Machine-learning estimates for possibly hypothetical materials:

[an ML model of the study of adsorption in HSE06 (starting from r2SCAN's structures)] monoclinic SrCdZn₂Se₂S₂(100) slab in P2₁: adsorption energy of H by HSE06 = 1.46 eV
[ML-HSE06] triclinic Zr₁₂Na₂O₂₅ in P1: static dielectric constant = 20.4
[ML-r2SCAN+rVV10] SnS monolayer supported on Al(111): unrelaxed work of separation = 0.54 J/m²
[ML-HSE06] tetragonal Zn₂SSe(112) slab in P-4m2, from the bulk band edges: ionization energy = 6.46 eV
[ML-r2SCAN] NiPd3O8 in R-3m, neutral Pd vacancy, Pd-rich: formation energy = 5.30 eV
[ML-r2SCAN+rVV10 with HSE06 band edges] In(101) deposited on CaCO₃(10−14): electron barrier = 3.27 eV
[ML-r2SCAN+U] rhombohedral GdCaSrSbO₆ in R3m, 300 K: isotopically pure lattice thermal conductivity = 2.65 W/(m K)
[ML-r2SCAN] W3Ta on amorphous HfSiO4 with 2 O/nm² between them (remark: a learned potential made the glass; this method failed a lab check): effective work function = 4.33 eV
[ML-r2SCAN] monoclinic Fe₂VTi₄Te₆(101) slab in C2: surface energy = 0.58 J/m²
[ML-r2SCAN] monoclinic Au₂SrSiO₄ in Pc: predicted band gap = 1.59 eV
[ML-r2SCAN] orthorhombic NbRbO₂F₂ in Ama2: electron effective mass = 0.98 electron masses
[ML-r2SCAN+rVV10 with HSE06 band edges] cubic Si(100) on antifluorite Na₂Te(111): valence offset (film less substrate) = 1.33 eV
[ML-r2SCAN+rVV10 with HSE06 band edges] P41212 Ti5Si4(100) on Fdd2 Sr3As4(110) (remark: this method failed a lab check): electron barrier = 0.38 eV
[ML-PBEsol] Cd5In3 in P63/mcm, (10-10) surface: surface energy = 0.47 J/m²
[ML-r2SCAN] cubic ReV in Pm-3m: plasma frequency = 5.57 eV
[ML-TASK] orthorhombic dibismuth trimolybdenum dodecaoxide in Pba2: predicted band gap = 3.45 eV